Estimated by a model fitted to DFT

Task: estimate the ML-predicted r²SCAN+rVV10 result for an orthorhombic TaB(010)/tetragonal ZnSnSb₂(100) junction (remark: this method failed a lab check: work of separation).
Answer: work of separation per unit area 2.9 J/m^2

Q: What does ML-predicted r²SCAN+rVV10 give for a cubic LuPd(110)/hexagonal C(0001) junction?
A: The work of separation per unit area is 0.88 J/m^2.

Q: What does ML-predicted r²SCAN+rVV10 give for a cubic ThP(100)/cubic VFeSb(110) junction (remark: this method failed a lab check: work of separation)?
A: The work of separation per unit area is 2.11 J/m^2.

Q: What does ML-predicted r²SCAN+rVV10 give for a cubic HfN(100)/orthorhombic Si₂N₂O(110) junction (remark: this method failed a lab check: work of separation)?
A: The work of separation per unit area is 2 J/m^2.

Task: estimate the ML-predicted r²SCAN+rVV10 result for a hexagonal Mg(10-10)/cubic TiW(100) [bcc (100)] junction.
Answer: work of separation per unit area 2.34 J/m^2

Task: estimate the ML-predicted r²SCAN+rVV10 result for a monoclinic Bi₂O₃(10-1)/tetragonal BaMoO₄(112) junction.
Answer: work of separation per unit area 0.44 J/m^2

Task: estimate the ML-predicted r²SCAN+rVV10 result for Fm-3m Al(100) on C2/c MgGeO3(11-1) (remark: this method failed a lab check: work of separation).
Answer: work of separation per unit area 1.46 J/m^2

Q: What does ML-predicted r²SCAN+rVV10 give for a cubic SrMnO₃(110)/cubic CdF₂(110) junction?
A: The work of separation per unit area is 1.41 J/m^2.

Q: What does ML-predicted r²SCAN+rVV10 give for C2/m TaAs2(20-1) on P63/m PrBr3(10-10) (remark: this method failed a lab check: work of separation)?
A: The work of separation per unit area is 0.29 J/m^2.

Task: estimate the ML-predicted r²SCAN+rVV10 result for a cubic FeNi₃(110)/tetragonal Ta₂Se(001) junction.
Answer: work of separation per unit area 1.77 J/m^2

Q: What does ML-predicted r²SCAN+rVV10 give for Fd-3m SrPd2(100) on R-3m NaYS2(10-14) (remark: this method failed a lab check: work of separation)?
A: The work of separation per unit area is 1.12 J/m^2.

Task: estimate the ML-predicted r²SCAN+rVV10 result for Fm-3m LaH2(111) on C2/c LaNbO4(22-1) (remark: this method failed a lab check: work of separation).
Answer: work of separation per unit area 1.54 J/m^2

Task: estimate the ML-predicted r²SCAN+rVV10 result for a cubic HfMo₂(110)/rhombohedral Sr₃V₂O₈(01-12) junction (remark: this method failed a lab check: work of separation).
Answer: work of separation per unit area 1.81 J/m^2

Q: What does ML-predicted r²SCAN+rVV10 give for a hexagonal MnSb(10-11)/hexagonal Mg(10-10) junction?
A: The work of separation per unit area is 1.7 J/m^2.

Q: What does ML-predicted r²SCAN+rVV10 give for a cubic YNi₂(100)/orthorhombic K₂PtS₂(001) junction (remark: this method failed a lab check: work of separation)?
A: The work of separation per unit area is 1.28 J/m^2.

Q: What does ML-predicted r²SCAN+rVV10 give for a cubic YbIn(100)/tetragonal Mo₂N(001) junction?
A: The work of separation per unit area is 2.56 J/m^2.

Q: What does ML-predicted r²SCAN+rVV10 give for Zn(0001) on ZrO2(210) (polar orthorhombic hafnia structure) (remark: this method failed a lab check: a work of adhesion's change between two substrates)?
A: The interface separation energy is 0.84 J/m^2.

Task: estimate the ML-predicted r²SCAN+rVV10 result for C49-structured TiSi₂(010) with an Ir(001) overlayer (remark: this method has passed no lab check, and failed one on pairs that react).
Answer: interface separation energy 5.18 J/m^2

Q: What does ML-predicted r²SCAN+rVV10 give for NaTaO₃(010) with a Pt(111) overlayer (remark: this method failed a lab check: a work of adhesion's change between two substrates)?
A: The interface separation energy is 0.87 J/m^2.

Task: estimate the ML-predicted r²SCAN+rVV10 result for a cubic ScAl₃(100)/cubic LaMg₂(100) junction.
Answer: work of separation per unit area 2.01 J/m^2

Q: What does ML-predicted r²SCAN+rVV10 give for a cubic ThRh₃(111)/tetragonal CuAl₂(110) junction?
A: The work of separation per unit area is 3.79 J/m^2.

Task: estimate the ML-predicted r²SCAN+rVV10 result for CaWO₄(001) with a Mg(0001) overlayer (remark: this method failed a lab check: a work of adhesion's change between two substrates).
Answer: interface separation energy 0.52 J/m^2

Q: What does ML-predicted r²SCAN+rVV10 give for Mo-terminated SrMoO₃(001) with a Ni(001) overlayer (remark: this method has passed no lab check, and failed one on pairs that react)?
A: The interface separation energy is 2.75 J/m^2.

Q: What does ML-predicted r²SCAN+rVV10 give for a hexagonal LaCu₂(0001)/orthorhombic TaB(111) junction?
A: The work of separation per unit area is 3.55 J/m^2.